Predictions of a model fitted to DFT for known or invented materials

At the ML-r²SCAN level, Zn₃WO₆ (R3̄) (remark: without LO-TO splitting) shows a maximum zone-center phonon frequency (no LO-TO splitting) of 835 1/cm. According to ML-r²SCAN, Na6BeIn6Ag3Pd (R-3m) has an estimated bandgap of 0.00 eV.